Ni4Co (I4/m) by ML-r2SCAN meta-GGA => modulus of rigidity (G) 104 GPa
Y2Mg3Mn3Ag3Ir3 (P21/c) by ML-r2SCAN meta-GGA => modulus of rigidity (G) 41.4 GPa
SeMg4Ni2 (P42/mnm) by ML-r2SCAN meta-GGA => modulus of rigidity (G) 28.2 GPa
TiNbAl (P63/mmc) by ML-r2SCAN meta-GGA => modulus of rigidity (G) 85 GPa
MoAlGe (P-62m) by ML-r2SCAN meta-GGA => modulus of rigidity (G) 93 GPa
Sm2UO6 (P321) by ML-r2SCAN meta-GGA => modulus of rigidity (G) 53 GPa
NaAuBr4 (P21/c) by ML-r²SCAN+rVV10 => modulus of rigidity (G) 7.3 GPa
V3Cu3Ge2O7 (P2/c) by ML-r²SCAN+U => modulus of rigidity (G) 56 GPa
Ti3IrS8 (R-3m) by ML-r2SCAN meta-GGA => modulus of rigidity (G) 16.4 GPa
Zr6In2B2S5 (C2/m) by ML-DFT-LDA => modulus of rigidity (G) 55 GPa
Sr2La2Nb2ZnNiO12 (P1) by ML-r²SCAN+U => modulus of rigidity (G) 69 GPa
Rb2NaIrPb2O10 (Fm-3m) by ML-r2SCAN meta-GGA => modulus of rigidity (G) 40.6 GPa